Estimates for ideal, clean interfaces

crystal & theory & remark & work of separation [J/m²] \\
\hline
Fm-3m Mg2Ge(110) on P-4m2 InGaSb2(100) [zincblende (110)] & surrogate r2SCAN+rVV10 & - & 1.42 \\
I4/mcm Ta2B(101) on Fm-3m Pt(110) & surrogate r2SCAN+rVV10 & - & 7.06 \\
P-6m2 WN(10-10) on P-421m BaSe3(100) & surrogate r2SCAN+rVV10 & this method failed a lab check: work of separation & 0.45 \\
Pa(101) (I4/mmm) on ErMg(100) (Pm$\bar{3}$m) & surrogate r2SCAN+rVV10 & - & 2.54 \\
interface between Cu(001) and N-ended TaN(11$\bar{2}$1) (ε-TaN type) & surrogate r2SCAN+rVV10 & this method has passed no lab check, and failed one on pairs that react & 2.46 \\
interface between V(110) and rock salt-structured HfN(001) & surrogate r2SCAN+rVV10 & this method has passed no lab check, and failed one on pairs that react & 3.63 \\
interface between AgMg(110) and rock salt-structured MgO(110) & surrogate r2SCAN+rVV10 & this method failed a lab check: a work of adhesion's change between two substrates & 1.67 \\
tetragonal CoPt(001) on tetragonal K2PtCl4(001) & surrogate r2SCAN+rVV10 & this method failed a lab check: work of separation & 0.16 \\
CdUO$_{4}$(010) (Cmmm) on AgYTe$_{2}$(001) (P$\bar{4}$2$_{1}$m) & surrogate r2SCAN+rVV10 & - & 0.84 \\
interface between Rh(111) and Zr-ended orthorhombic perovskite-structured SrZrO$_{3}$(101) & surrogate r2SCAN+rVV10 & this method failed a lab check: a work of adhesion's change between two substrates & 1.61 \\
interface between Ti(0001) and Ta-ended ε-Fe2N-structured Ta$_{2}$N(0001) & surrogate r2SCAN+rVV10 & this method has passed no lab check, and failed one on pairs that react & 5.13 \\
I41/amd Sn(101) on P-6m2 WC(11-20) & surrogate r2SCAN+rVV10 & - & 2.59 \\